sodium lanthanum double sulfate (I4̄, tetragonal) by ML-r2SCAN => enthalpy of formation -2.2 eV/atom
BiSnZn (F4̄3m, cubic) by ML-r2SCAN => enthalpy of formation 0.2 eV/atom
Mg₂NSn (Cmcm, orthorhombic) by ML-HSE06 => enthalpy of formation -0.4 eV/atom
Li4Mg9Cd3Ga32 (P-6m2) by ML-r2SCAN => enthalpy of formation -0.1 eV/atom
Cu7TiV8O32 (P1) by ML-r2SCAN+U => enthalpy of formation -1.7 eV/atom
ordered Cs₀.₅K₀.₅YBeSe₃ (Cmcm, orthorhombic) by ML-r2SCAN+rVV10 => enthalpy of formation -1.6 eV/atom
Li5Np3O12 (P-62m) by ML-r2SCAN => enthalpy of formation -2.7 eV/atom
C₃H₄La₄Na₂O₇ (C2/c, monoclinic) by ML-r2SCAN+rVV10 => enthalpy of formation -2.1 eV/atom